Surrogate-model predictions for possibly hypothetical materials:

the IrO2(110)–Sb(0001) interface was studied in ML-r2SCAN+rVV10 (remark: this method failed a lab check), where its separation work equals 1.68 J m-2.